# Values estimated by a neural network for real and hypothetical materials (not calculations)

Fe53Ta16Pt8B23 metallic glass by ML-r2SCAN (remark: a learned potential made the glass; the modulus is about 15% above a fully relaxed glass's) => Young's modulus 175 GPa
amorphous Al64Ta24Hf12 oxide by ML-r2SCAN with HSE06's shift (remark: a learned potential made the glass; this method failed a lab check) => estimated Tauc gap energy ET 5.04 eV
tetragonal CsMg2V3O10 (I-42d) by ML-r2SCAN+rVV10 => bulk modulus K 52 GPa
C15H13Cl2NO2 (P-1), (20-1) surface, from the bulk band edges by ML-HSE06 => ionization potential (IP) 5.95 eV